Neural-network predictions for real and hypothetical materials

With ML-r²SCAN+U, we obtain for NaCrAs$_{2}$O$_{7}$ in P2$_{1}$/c an average electron effective mass of 2.44 m_e. With ML-DFT-r2SCAN, we obtain for Ba$_{3}$Ca$_{3}$HfAs$_{2}$O$_{13}$ in R3 an average electron effective mass of 0.58 m_e. With ML-r²SCAN+rVV10, we obtain for KLi$_{2}$Ta$_{3}$Br$_{18}$ in R3 an average electron effective mass of 4.9 m_e. Calculations on Rb3PaSe8 in P21/c with ML-DFT-r2SCAN yield an average electron effective mass of 10.8 m_e. With ML-r²SCAN+rVV10, we obtain for Ca$_{5}$GeP$_{2}$ in Pbcm an average electron effective mass of 0.50 m_e. Calculations on Ga2SiTe5 in P21 with ML-r²SCAN+rVV10 yield an average electron effective mass of 0.51 m_e. With ML-DFT-r2SCAN, we obtain for CaAg2GeS4 in I222 an average electron effective mass of 0.30 m_e. With ML-r²SCAN+rVV10, we obtain for Ca3AsN in C2/m an average electron effective mass of 0.54 m_e.